Estimates, from a fitted model

For each compound: ML-estimated bandgap [eV]; ML-estimated melting point [K]; ML-estimated characteristic Debye temperature [K]
In₀.₉₈Sb₀.₀₂AgW₂Se₈: 1.12 1000 170
KCuGeSe₃: 1.52 870 192
Ca₂PdTiO₆: 1.65 2000 555
Na₂MnPb₃S₈: 1.20 870 188
NbBiSe1.6O2.4: 1.14 1200 229
TlBrO₄: 4.06 600 176
Sr₀.₇Ca₀.₃MnGe₂O₆: 3.38 1500 417
CsInO₂: 3.49 1600 249
RhTlSe2: 0.33 1200 180
Zn₂K₃ClO₃: 3.91 1200 279
BaIn2SiS6: 3.10 1300 245
CuIn₀.₄Al₀.₆S₂: 2.41 1400 322
Rb₂LiV₀.₉Co₀.₁O₄: 2.47 1100 282
Tb₃FeInS₇: 1.31 1600 272
AgTa₀.₂Nb₀.₈O₃: 2.78 1400 370
Na₀.₅Sr₀.₀₄SnPb₁.₇₁Se₄: 1.05 970 168
Ag₂ZnSn₀.₉₁Ge₀.₀₉S₄: 1.99 1200 234
Cr₀.₀₄Ga₀.₉₆Nb₄S₈ (F4̄3m, No. 216): 0.08 1600 337
Al₀.₁₃₅Ga₀.₃₃₅₈B₀.₀₂₉₂In₀.₅P: 1.99 1300 360
Na4In5CuO13: 2.32 1400 394
Tl2ZnGeS4: 2.38 970 185
LiIn₀.₉₂Ga₀.₀₈S₂: 3.48 1300 291
ScSrAgSe₃: 1.77 1400 232
Y₂LaO₄F (P1̄, No. 2): 5.65 2400 430